Estimated by a model fitted to DFT

Q: What does surrogate r2SCAN+rVV10 give for Im-3m Li(111) on Pm-3n Nb3Te(111)?
A: The work of separation W<sub>sep</sub> is 1.92 J m-2.

Q: What does surrogate r2SCAN+rVV10 give for Pbcn FeAl3Si2(001) on F-43m HfPdSn(100) (remark: this method failed a lab check: work of separation)?
A: The work of separation W<sub>sep</sub> is 2.96 J m-2.

Task: estimate the surrogate r2SCAN+rVV10 result for scandium vanadate (100) on top of hafnium silicate (100).
Answer: work of separation W<sub>sep</sub> 2.09 J m-2

Task: estimate the surrogate r2SCAN+rVV10 result for P-6m2 WC(10-10) on I4/mmm Y2BiO2(103).
Answer: work of separation W<sub>sep</sub> 1.54 J m-2

Q: What does surrogate r2SCAN+rVV10 give for rhodium(III) sulfide (010) on top of zinc ferrite (110)?
A: The work of separation W<sub>sep</sub> is 1.32 J m-2.

Task: estimate the surrogate r2SCAN+rVV10 result for palladium diarsenide (100) on top of zirconium digermanide (010).
Answer: work of separation W<sub>sep</sub> 2.34 J m-2

Task: estimate the surrogate r2SCAN+rVV10 result for I4/mmm In(101) on F-43m GaN(110) (remark: this method failed a lab check: work of separation).
Answer: work of separation W<sub>sep</sub> 1.28 J m-2

Task: estimate the surrogate r2SCAN+rVV10 result for magnesium (0001) on top of erbium oxyselenide (0001) (remark: this method failed a lab check: work of separation).
Answer: work of separation W<sub>sep</sub> 1.04 J m-2

Q: What does surrogate r2SCAN+rVV10 give for calcium selenide (100) on top of SiC<sub>2</sub>N<sub>4</sub> (100)?
A: The work of separation W<sub>sep</sub> is 0.79 J m-2.

Q: What does surrogate r2SCAN+rVV10 give for P6422 TaSi2(0001) on Im-3m Li(110)?
A: The work of separation W<sub>sep</sub> is 2.05 J m-2.

Q: What does surrogate r2SCAN+rVV10 give for trinickel diselenide (10-11) on top of barium trisulfide (001) (remark: this method failed a lab check: work of separation)?
A: The work of separation W<sub>sep</sub> is 0.93 J m-2.

Q: What does surrogate r2SCAN+rVV10 give for R-3c LaCuO3(01-12) on Fm-3m CoSi2(110)?
A: The work of separation W<sub>sep</sub> is 4.66 J m-2.

Task: estimate the surrogate r2SCAN+rVV10 result for Fm-3m KCl(110) on Cc Cu2SiS3(010).
Answer: work of separation W<sub>sep</sub> 0.28 J m-2

Q: What does surrogate r2SCAN+rVV10 give for P63/mcm Sc5Ge3(10-10) on Pm-3m LaMg(110)?
A: The work of separation W<sub>sep</sub> is 2.08 J m-2.

Task: estimate the surrogate r2SCAN+rVV10 result for LaRu<sub>2</sub> (110) on top of RbSmO<sub>2</sub> (10-14) (remark: this method failed a lab check: work of separation).
Answer: work of separation W<sub>sep</sub> 1.39 J m-2

Task: estimate the surrogate r2SCAN+rVV10 result for ScPt<sub>3</sub> (111) on top of dysprosium dihydride (111).
Answer: work of separation W<sub>sep</sub> 2.89 J m-2

Task: estimate the surrogate r2SCAN+rVV10 result for Mo<sub>3</sub>B<sub>2</sub> (100) on top of Sc<sub>3</sub>InN (110).
Answer: work of separation W<sub>sep</sub> 3.02 J m-2

Q: What does surrogate r2SCAN+rVV10 give for SmRh (110) on top of platinum (111)?
A: The work of separation W<sub>sep</sub> is 3.93 J m-2.

Task: estimate the surrogate r2SCAN+rVV10 result for indium tantalate (010) on top of potassium antimonide (0001).
Answer: work of separation W<sub>sep</sub> 0.9 J m-2

Q: What does surrogate r2SCAN+rVV10 give for indium phosphide (100) on top of orthorhombic perovskite barium titanate (100)?
A: The work of separation W<sub>sep</sub> is 1.23 J m-2.

Task: estimate the surrogate r2SCAN+rVV10 result for Ti<sub>3</sub>InN (100) on top of barium stannate (100) (remark: this method failed a lab check: work of separation).
Answer: work of separation W<sub>sep</sub> 3.95 J m-2

Q: What does surrogate r2SCAN+rVV10 give for SrMg<sub>2</sub>Sb<sub>2</sub> (0001) on top of Rb<sub>2</sub>PtS<sub>2</sub> (011)?
A: The work of separation W<sub>sep</sub> is 0.43 J m-2.

Q: What does surrogate r2SCAN+rVV10 give for P6/mmm NbAu2(10-10) on I41md NbAs(001)?
A: The work of separation W<sub>sep</sub> is 4.68 J m-2.

Q: What does surrogate r2SCAN+rVV10 give for pentatitanium trisilicide (0001) on top of cubic zinc sulfide (111)B (remark: this method failed a lab check: work of separation)?
A: The work of separation W<sub>sep</sub> is 2.17 J m-2.